In place of calculations or measurements, all entries below give a machine-learned model's estimate of what the named method would yield. Some random noise has been added.

Modelling one C atom in place of a host Si atom in the first coordination shell of interstitial Zr in α-quartz SiO2 with ML-estimated HSE06, one finds that the pair stabilization energy (energy saved by combining two neutral defects into a neutral complex) is 4.38 eV.
The entry for the nearest-neighbour pair of substitutional Na on the Ga site and one W atom in an interstitial position in zinc-blende GaAs (remark: all defects neutral) records the ML-estimated HSE06 pair binding energy as about 2.40 eV.
In the case of a vacancy on the Te sublattice in the first coordination shell of the Ba_Cd substitutional defect in zinc-blende CdTe, the pair dissociation energy (energy needed to split the neutral pair into isolated neutral defects) from ML-estimated HSE06 is 0.6 eV.
For Au(111) bonded to α-MoB-type WB(112) with 1/3 ML of F in between (remark: this method has passed no lab check, and failed one on pairs that react), we find the ML-estimated r2SCAN+rVV10 relaxed separation work (lower of the values for leaving the impurity on the film or on the substrate) to be 1.3 J/m².
Next is zinc-blende ZnSe with one Al atom in an interstitial position sitting right next to an extra Hf atom between lattice sites, where ML-estimated HSE06 puts the pair binding energy (energy of the isolated neutral defects minus that of the neutral pair) at 1.6 eV.
With the ML-estimated r2SCAN functional, the relaxed film-substrate work of separation for VSi-ended A15-type V3Si(001) coated with Al3Sc(111), with B at a coverage of 0.85 ML at the boundary (remark: not checked against measurements) works out to 2.8 J/m2.
For reference, the ML-estimated HSE06 neutral-pair binding energy for the Cu_Ge substitutional defect adjacent to a single Pd atom replacing Ge in Ge (Fd-3m) is 0.5 eV.
Result for Ge (Fd-3m) containing interstitial Co and Ta occupying one Ge site as nearest neighbours, ML-estimated HSE06 level, pair dissociation energy (energy needed to split the neutral pair into isolated neutral defects): about 1.50 eV.
We report the ML-estimated HSE06 pair binding energy (neutral charge states, negative if unbound) for SiGe with Au occupying one Si site sitting right next to substitutional Be on the Si site as 1.04 eV.
ML-estimated HSE06 | the nearest-neighbour pair of Nb on a host lattice site and one C atom in place of a host Ge atom in germanium (remark: all defects neutral) | pairwise binding energy | about 1.5 eV
According to ML-estimated HSE06, the pairing energy (isolated neutral defects minus neutral pair, positive if bound) for the nearest-neighbour pair of the Ni_i defect and the Sc_Ge substitutional defect in SiGe, ordered as zinc blende (the real alloy is random) equals 3.0 eV.
